CaAgZn (31-2) in C2/m by ML-r2SCAN+rVV10 -> work function Φ 3.33 eV
Er14Zn7InAg7Sn (111) in Cmc21 by ML-r2SCAN+rVV10 -> work function Φ 3.45 eV
TmPt3Si2 (101) in Imma by ML-r²SCAN -> work function Φ 4.52 eV
CaRh3GaSi (11-20) in P-6m2 by ML-r²SCAN -> work function Φ 4.07 eV